According to ML-r2SCAN+U, Al₄Ca₃CoO₁₀ in Pca2₁, No. 29 (for T = 300 K) has a κ-weighted median phonon relaxation time of 6 ps.

At the ML-r2SCAN+rVV10 level, Bi₃Ca₄IO₁₀ in C2/m, No. 12 (for T = 300 K) shows a κ-weighted median phonon relaxation time of 7 ps.